## β-Ga2O3(100)/Sc interface
ML-r2SCAN meta-GGA results
specific interface energy γi: -6.83 J m⁻²

## Ba6RhPt [P-31c]
ML-r2SCAN meta-GGA results
rigidity modulus: 7.9 GPa

## Sr3P2F4 [C222]
ML-r2SCAN meta-GGA results
rigidity modulus: 26.9 GPa

## Y6HgSe5 [C2/m], (010) surface
ML-r2SCAN meta-GGA results
workfunction: 2.78 eV

## Ag2CdGeS4 [Pna21], Bi on the Ge site (Bi_Ge)
an ML model of the study of a defect (r2SCAN, against HSE06's band edges) results
remark: further charges may be stable
ΔEf of the defect at midgap under optimal growth conditions for its formation: 1.23 eV

## SrRh3Si2 [Imma]
ML-r2SCAN meta-GGA results
electron-phonon resistivity at 300 K: 15.1 μΩ·cm

## Ca3Al8ZnNi4O20 [F-43m]
ML-r2SCAN+U results
estimated E_gap: 3.16 eV

## glassy Ge24As7Sb18Se51
ML-HSE06 hybrid DFT results
remark: a learned potential made the glass
estimated Eg excluding tail states: 1.80 eV

## orthorhombic BaI2(100)/tetragonal SrAu2O4(110)
ML-r2SCAN+rVV10 with HSE06 band edges results
barrier height for holes going from BaI2 to SrAu2O4: 0.58 eV

## orthorhombic Ca3SiO(100) covered by trigonal Cs2PtC2(10-10)
ML-r2SCAN+rVV10 results
remark: this method failed a lab check
ideal work of separation (W_sep): 0.70 J m⁻²

## Ag2O3 [Fdd2], N on O's site
ML-r2SCAN with HSE06 band edges results
remark: further charges may be stable
charge-state transition level (+/0) referenced to the VBM: 0.82 eV

## Cu alloyed with F (T = 450 K)
ML-r2SCAN meta-GGA results
free energy of solute segregation to grain boundaries: -0.99 eV